# Learned estimates of DFT results for possibly hypothetical materials (not first-principles results)

With ML-HSE06 + spin-orbit coupling, we obtain for ZnxCd1−xSe (x = 0.875)/Cd0.3125Mg0.6875S0.0625Se0.9375 grown on InP(001) (remark: this method failed a lab check) an Ev(Zn0.875Cd0.125Se) - Ev(Cd0.3125Mg0.6875S0.0625Se0.9375) of 0.63 eV.